crystal  space group  theory  net spin moment [Bohr magnetons per atom]
MgScAlS4 (magnesium scandium aluminum sulfide)  Imma  ML-HSE  0.00